Estimates from a network trained on simulations for known or invented materials (not calculations).

V₃N₅ (vanadium nitride) (space group Cmcm, No. 63) by ML-r2SCAN → clamped-ion dielectric permittivity ε(∞) 15.3
Bi₃Te₂ in bilayer form by ML-r²SCAN+rVV10 (remark: this method failed a lab check) → W_sep 0.346 J/m²
Ti₃Pd₄Sb₄ (titanium palladium antimonide) (space group I-42m, No. 121) by ML-r2SCAN → m_e* 1.25 m_e
WTa₂CN₂ (110) surface (space group Cm, No. 8) by ML-PBEsol → surface energy σ 3.26 J/m²
Hf2Au on AlGaN2(0001) by ML-r2SCAN → specific interfacial energy -0.09 J/m²
TiNbTe₄ (titanium niobium telluride) (space group Cmcm, No. 63) by ML-PBEsol → estimated E_gap 0.00 eV
V₄FeRu₅ intermetallic (space group P4/mmm, No. 123), (111) face by ML-r2SCAN → vacuum work function 4.24 eV
GeAc₅Te₆ (10-1) surface (space group C2/m, No. 12) by ML-r²SCAN+rVV10 → vacuum work function 3.43 eV
RbY₃S₄ (rubidium yttrium sulfide) (space group P6₃/mmc, No. 194) by ML-r²SCAN+D4 → incompressibility 65 GPa
zinc aluminum sulfide (space group Cc, No. 9) by ML-r2SCAN → clamped-ion dielectric permittivity ε(∞) 4.70
F-43m TiPtGe(110) on Amm2 BaTiO3(100) by ML-r²SCAN+rVV10 (remark: this method failed a lab check) → ideal work of separation 1.92 J/m²
Zr₆Ga₉Si₂Pt (111) surface (space group P2, No. 3) by ML-RPBE → RPBE adsorption energy of O -1.49 eV